Estimates from a network trained on simulations (not calculations)

- Ca3Cd6Pb2Se9S4 (Cc): ML-r2SCAN+rVV10 E_f -0.97 eV atom⁻¹
- Y5Te4 (Cmce), (010) surface: an ML model of the study of adsorption in HSE06+D4 (starting from r2SCAN's structures) CO adsorption energy (HSE06+D4) -2.68 eV
- BaGa2O4 (#162): ML-r2SCANh (remark: without LO-TO splitting) maximum zone-center phonon frequency (no LO-TO splitting) 821 cm^-1
- Zn0.5Hg0.5S/Ga0.375Al0.625P interface, coherently strained to (001)-oriented GaAs: ML-HSE06 with spin–orbit coupling (remark: this method failed a lab check) conduction band step from Hg0.5Zn0.5S to Al0.625Ga0.375P 0.72 eV
- amorphous bismuth-nitrogen (95 at.% Bi and 5 at.% N, 2.336 g/cc): ML-r2SCAN+rVV10 (remark: a learned potential made the glass) Young's modulus of elasticity 37.2 GPa
- KAgHfF6 (P-421m): ML-DFT-r2SCAN CBM effective mass 0.68 mₑ
- In7AlP8 (#216), P-on-In antisite, at the defect's most favorable μ limit: ML-r2SCAN+rVV10 with HSE06 band edges (remark: further charges may be stable) formation energy for EF in the middle of the band gap 1.46 eV
- Rb4Np3PuS8 (#166): ML-r2SCAN+rVV10 predicted bandgap energy 0.36 eV
- monolayer Bi2Se3 on As(0001): ML-r2SCAN+rVV10 unrelaxed interfacial cleavage energy 0.28 J/m²
- Cs2RbBaNa2I7 (#10): ML-r2SCAN+rVV10 CBM effective mass 0.45 mₑ
- MgVP (Pnma): ML-DFT-HSE06 predicted bandgap energy 0.00 eV
- BaPdGe (#198): ML-DFT-r2SCAN electrical resistivity at 300 K 44.6 uOhm cm